Estimated by a model fitted to DFT

[ML-r2SCAN+rVV10] Hf(0001) on top of VC(001) (remark: this method has passed no lab check, and failed one on pairs that react): W_sep = 4.25 J m-2
[ML-r2SCAN+rVV10] Ta₂C(011̄1)/ScB₂(0001): W_sep = 5.35 J m-2
[ML-r2SCAN+rVV10] NiSi(001)/ThNi₂(0001): W_sep = 4.3 J m-2
[ML-r2SCAN+rVV10] HfSi(110)/NiB(010): W_sep = 2.54 J m-2
[ML-r2SCAN+rVV10] Cu₃Au(111) on top of SnO2-terminated BaSnO₃(001) (remark: this method failed a lab check: a work of adhesion's change between two substrates): W_sep = 1.44 J m-2
[ML-r2SCAN+rVV10] Cmmm Ta5B6(010) on Fm-3m CaF2(110) (remark: this method failed a lab check: work of separation): W_sep = 0.65 J m-2
[ML-r2SCAN+rVV10] RuAl(110) on top of TiSi-terminated Ti₅Si₃(0001) (remark: this method has passed no lab check, and failed one on pairs that react): W_sep = 4.21 J m-2
[ML-r2SCAN+rVV10] Ac(111)/AlF₃(011̄2) (remark: this method failed a lab check: work of separation): W_sep = 1.01 J m-2